Surrogate-model predictions

crystal & functional & remark & result \\
\hline
Fm-3m Al(110) on R3m MoS2(0001) & surrogate r2SCAN+rVV10 & this method failed a lab check: work of separation & work of separation (WoS) 0.64 J/m2 \\
Ni (111) deposited on AlF$_3$ (10−10) & surrogate r2SCAN+rVV10 & this method failed a lab check: a work of adhesion's change between two substrates & interfacial cleavage energy 0.75 J/m2 \\
cubic CdSe (110) with a tetragonal BaZrN$_2$ (001) overlayer & surrogate r2SCAN+rVV10 & - & work of separation (WoS) 0.77 J/m2 \\
CuPd (110) deposited on TaN-terminated Ta$_2$N (10−11) & surrogate r2SCAN+rVV10 & this method has passed no lab check, and failed one on pairs that react & interfacial cleavage energy 3.16 J/m2 \\